formula; symmetry; system; method; remark; result
low-pressure magnesium boron nitride; -; lithium substitutional on magnesium (LiMg); ML-r2SCAN with HSE06 band edges; further charges may be stable; acceptor ionization energy (0/−1) 1.1 eV
Mg2Sc2O5; No. 229; -; ML-DFT (r2SCAN); -; predicted band-gap energy 3.6 eV